Surrogate-model predictions

[ML-predicted r2SCAN+rVV10] fcc Pt(110)/tetragonal MnPd(110) junction: work of separation = 4.2 J/m²
[ML-predicted r2SCAN+rVV10] P-3m1 Ag2F(10-10) on Pm-3n V3Ge(100): work of separation = 2.9 J/m²
[ML-predicted r2SCAN+rVV10] Pm-3m LaMg(110) on Fm-3m NiSi2(110): work of separation = 3.1 J/m²
[ML-predicted r2SCAN+rVV10] Co(0001) on V-ended V2AlC(0001) (211 MAX structure) (remark: this method has passed no lab check, and failed one on pairs that react): work of separation = 5.2 J/m²